Machine-learning estimates, not calculations

At the ML-HSE level, Be at the Zr position complexed with Ti at the Zr position (Be$_{\mathrm{Zr}}$–Ti$_{\mathrm{Zr}}$) in ordered Hf$_{0.5}$Zr$_{0.5}$O$_2$ [Pc] (ordered alloy phase) (remark: shallow levels aren't counted) shows an E$_c$ − ε(-2/-3) of 1.41 eV.